Calculated results with some random noise added

Formula	Symmetry	System	Method	Remark	Result
silicon	-	Ag_Si substitution paired with a H interstitial	approximate HSE06	at or just beyond a band edge in HSE06	transition level for +2/+1 relative to the VBM -0.38 eV
zinc-blende BAs	-	vacancy of As next to interstitial H	approximate HSE06	v_As–H_i(0) can rearrange into a lower defect; v_As–H_i can rearrange into a lower defect	+1/0 ionization level above the VBM 0.62 eV
hexagonal La2O3	P-3m1	N_O-V_O pair	approximate HSE06	a level of N_O–v_O may be missing	ε(-2/-3) − E_V 5.41 eV
wurtzite GaN	P63mc	Li at a Ga site	approximate HSE06	-	position of the 0/-1 level above the VBM 0.45 eV
hafnon, HfSiO4	-	Si-on-Hf substitution with the P_Si substitutional defect as its nearest neighbour	approximate HSE06	-	transition level above valence band (+1/0) 4.92 eV
m-HfO2	-	substitutional C on the O site adjacent to one Zr atom in place of a host Hf atom	approximate HSE06	C_O–Zr_Hf(+6) has rearranged away from the named sites; C_O–Zr_Hf(+6) may not be converged	ε(+6/+4) − E_V 1.99 eV
HfZrO4	Pc	Ta substituting for Hf paired with the O vacancy, an ordered alloy	approximate HSE06	-	(-1/-2) level measured from the valence band maximum 4.99 eV
bulk 2H-WSe2	-	selenium vacancy	approximate HSE06	-	transition level above valence band (0/-1) 1.37 eV
α-Al2O3	-	Zn occupying one Al site and Y on the Al sublattice side by side	approximate HSE06	-	ε(+2/+1) referenced to the valence band edge 0.89 eV
wurtzite AlN	P63mc	Ga_Al substitution paired with Hf on the Al site	approximate HSE06	-	0/-1 ionization level above the VBM 4.92 eV
quartz (SiO2)	P3221	nearest-neighbour configuration of Mg substituting for Si and the O monovacancy	approximate HSE06	-	(+1/0) level measured from the valence band maximum 1.27 eV
C	Fd-3m	first-neighbour pair formed by the O_C substitutional defect and the Ge_C substitutional defect	approximate HSE06	-	transition level above valence band (+1/0) 2.41 eV
bixbyite In2O3	-	H interstitial directly beside interstitial F	approximate HSE06	-	+1/0 thermodynamic level (from VBM) 0.16 eV
crystalline InGaZnO4, with Ga and Zn ordered in rows	-	V_Ga defect paired with Zn on the Ga sublattice at nearest-neighbour distance	approximate HSE06	the host may rearrange around Zn_Ga–v_Ga(-1)	ε(-1/-3) referenced to the valence band edge 1.98 eV
3C-SiC	-	nearest-neighbour pair of the B_Si substitutional defect and a vacant Si site	approximate HSE06	B_Si–v_Si can rearrange into a lower defect	E(-1/-2) − E_VBM 1.73 eV
β-Si3N4	-	nearest-neighbor pair of a vacancy on the N site and C replacing a Si atom	approximate HSE06	C_Si–v_N can rearrange into a lower defect	0/-1 thermodynamic level (from VBM) 3.86 eV
monoclinic Ga2O3	-	C_O substitution next to a Ge atom occupying a Ga site	approximate HSE06	C_O–Ge_Ga(+5) may not be converged; the host may rearrange around C_O–Ge_Ga(+5)	(+5/+1) level measured from the valence band maximum 1.66 eV
baddeleyite (ZrO2)	-	V_O defect in the first coordination shell of Ti occupying one Zr site	approximate HSE06	-	+2/+1 level relative to the VBM 3.33 eV
bulk 2H-MoS2	-	nearest-neighbour pair of Ti substituting for Mo and P on the S sublattice	approximate HSE06	P_S–Ti_Mo(-3) may not be converged	energy of the -2/-3 transition above the valence band top 1.48 eV
zinc-blende GaP	F-43m	Ga vacancy in the first coordination shell of the Mg-on-Ga substitution	approximate HSE06	Mg_Ga–v_Ga(0) can rearrange into a lower defect; Mg_Ga–v_Ga(-1) can rearrange into a lower defect; Mg_Ga–v_Ga can rearrange into a lower defect	transition level above valence band (0/-1) 0.11 eV